A fitted model's guesses for materials that may not exist

[ML-r²SCAN] ordered Mg0.2Zn0.8Se (P3m1): average volume per atom = 24 Å³ per atom
[ML-r²SCAN] ordered GaSb0.125As0.875 (R3m): average volume per atom = 24 Å³ per atom
[ML-r²SCAN] Ra3Sc4O9 (P6_3/m): average volume per atom = 16 Å³ per atom
[ML-HSEsol] TlMg11Te8S4 (P1): average volume per atom = 30 Å³ per atom
[ML-r²SCAN] Li6RhIn (Amm2): average volume per atom = 16 Å³ per atom
[ML-r²SCAN] Bi4NiPd8Te6 (P3m1): average volume per atom = 23 Å³ per atom
[ML-r²SCAN] ordered PtIn0.8Al0.2 (Pmna): average volume per atom = 18 Å³ per atom
[ML-r2SCAN+rVV10] AuO3La (Imma): average volume per atom = 15 Å³ per atom
[ML-r2SCAN+D4] CaBr2 (R-3m): average volume per atom = 33 Å³ per atom
[ML-r²SCAN] Ag2Cd3 (Cmcm): average volume per atom = 19 Å³ per atom
[ML-r2SCAN+rVV10] GeVTe6 (C2/m): average volume per atom = 29 Å³ per atom
[ML-r²SCAN] Na3Al2AtO6 (C2/m): average volume per atom = 12 Å³ per atom